Estimated by a model fitted to DFT

* monoclinic hafnia (space group P2₁/c), Mg_Hf-Lu_Hf: ML-predicted HSE binding energy (positive if they attract) (Fermi level at mid-gap) -0.33 eV
* monoclinic zirconium dioxide, Crᵢ-Cu_Zr: ML-estimated HSE binding energy (positive if they attract) (Cu_Zr(-2) + Cr_i(+1) → Cu_Zr–Cr_i(-1)) 2.29 eV
* molybdenite (molybdenum disulphide) (space group P6₃/mmc), Sn_Mo-Se_S: ML-predicted HSE binding energy (positive if they attract) (between neutral defects) -0.07 eV
* gallium nitride, W_Ga-Cd_Ga: ML-HSE binding energy (positive if they attract) (between neutral defects) 3.09 eV
* monoclinic gallium(III) oxide, v_Ga-Ca_Ga: estimated HSE binding energy (positive if they attract) (Ca_Ga(-1) + v_Ga(-2) → Ca_Ga–v_Ga(-3)) -0.2 eV
* 4H-SiC (space group P63mc), Te on C's site next to a vacancy of C: ML-predicted HSE binding energy (positive if they attract) (Te_C(+2) + v_C(0) → Te_C–v_C(+2)) 1.89 eV
* silicon, Coᵢ-O_Si: surrogate HSE binding energy (positive if they attract) (Fermi level at the conduction band's bottom) 1.72 eV
* gallium phosphide, Mo_Ga-Cd_Ga: ML-estimated HSE binding energy (positive if they attract) (Cd_Ga(-1) + Mo_Ga(0) → Cd_Ga–Mo_Ga(-1)) 0.12 eV
* zinc-blende GaAs (space group F-43m), Ti on Ga's site next to interstitial Co: surrogate HSE binding energy (positive if they attract) (Fermi level at the valence band's top) -0.24 eV
* alpha-Al2O3 (space group R-3c), N on O's site next to interstitial F: ML-estimated HSE binding energy (positive if they attract) (N_O(-1) + F_i(-1) → N_O–F_i(-2)) -0.35 eV
* alpha-quartz silica (space group P3₂21), Zn_Si-Se_O: estimated HSE binding energy (positive if they attract) (Se_O(+1) + Zn_Si(0) → Se_O–Zn_Si(+1)) 4.71 eV
* carbon (space group Fd3̄m), Si_C-Cl_C: estimated HSE binding energy (positive if they attract) (between neutral defects) 0.44 eV
* CuAu-I ordered InGaAs₂, v_In-Mn_Ga, chemically ordered alloy: ML-estimated HSE binding energy (positive if they attract) (Mn_Ga(0) + v_In(0) → Mn_Ga–v_In(0)) 0.32 eV
* HZO (space group Pc), Zn_Zr-W_Hf, chemically ordered alloy: ML-HSE binding energy (positive if they attract) (W_Hf(+2) + Zn_Zr(0) → W_Hf–Zn_Zr(+2)) 0.49 eV
* InGaZnO4 (space group P2/m), Sc on Zn's site next to a vacancy of O, an ordered alloy: ML-predicted HSE binding energy (positive if they attract) (Sc_Zn(+1) + v_O(0) → Sc_Zn–v_O(+1)) -0.23 eV
* Cu2O (space group Pn-3m), Ge on Cu's site next to Ge on Cu's site: estimated HSE binding energy (positive if they attract) (Ge_Cu(0) + Ge_Cu(0) → Ge_Cu–Ge_Cu(0)) 0.48 eV
* aluminum nitride, Clᵢ-Li_Al: estimated HSE binding energy (positive if they attract) (Li_Al(-2) + Cl_i(0) → Li_Al–Cl_i(-2)) 1.06 eV
* hexagonal lanthana, Nᵢ-Fᵢ: ML-HSE binding energy (positive if they attract) (F_i(-1) + N_i(+3) → F_i–N_i(+2)) 1.24 eV
* zinc-blende CdTe (space group F-43m), Cd on Te's site next to interstitial C: ML-predicted HSE binding energy (positive if they attract) (between neutral defects) 1.06 eV
* sinoite (disilicon dinitride oxide), Liᵢ-Ge_Si: ML-predicted HSE binding energy (positive if they attract) (Ge_Si(0) + Li_i(+1) → Ge_Si–Li_i(+1)) 0.18 eV
* hexagonal boron nitride, Nᵢ-v_B: estimated HSE binding energy (positive if they attract) (v_B(0) + N_i(0) → v_B–N_i(0)) 5.01 eV
* magnesium oxide, Zr_Mg-B_Mg: ML-predicted HSE binding energy (positive if they attract) (Fermi level at the conduction band's bottom) 1.92 eV
* zinc-blende SiGe (space group F4̄3m), Oᵢ-Geᵢ, chemically ordered alloy: surrogate HSE binding energy (positive if they attract) (Ge_i(+2) + O_i(0) → Ge_i–O_i(+2)) 0.72 eV
* cubic Y2O3 (space group Ia-3), F on O's site next to Se on O's site: ML-predicted HSE binding energy (positive if they attract) (F_O(+1) + Se_O(+2) → F_O–Se_O(+3)) -0.27 eV
* bixbyite In2O3 (space group Ia-3), C on In's site next to Mn on In's site: ML-predicted HSE binding energy (positive if they attract) (C_In(+1) + Mn_In(+2) → C_In–Mn_In(+3)) 0.39 eV
* 2H-tungsten disulfide (space group P6₃/mmc), Ti_W-N_S: estimated HSE binding energy (positive if they attract) (N_S(0) + Ti_W(-1) → N_S–Ti_W(-1)) 0.36 eV
* germanium, Beᵢ-Zn_Ge: ML-HSE binding energy (positive if they attract) (between neutral defects) 2.35 eV
* CaF2 (space group Fm-3m), As on Ca's site next to interstitial H: ML-predicted HSE binding energy (positive if they attract) (Fermi level at mid-gap) 0.89 eV
* tetragonal STO (space group I4/mcm), v_Sr-B_Ti: ML-estimated HSE binding energy (positive if they attract) (Fermi level at the host's own trapped hole's level) 0.61 eV
* sphalerite (zinc sulphide), Y_Zn-Na_Zn: ML-estimated HSE binding energy (positive if they attract) (Fermi level at the valence band's top) 0.45 eV
* rutile (titanium dioxide), v_O-Zr_Ti: surrogate HSE binding energy (positive if they attract) (Zr_Ti(0) + v_O(+1) → Zr_Ti–v_O(+1)) -0.22 eV
* rhombohedral perovskite LAO, Si_Al-C_O: ML-predicted HSE binding energy (positive if they attract) (between neutral defects) 3.11 eV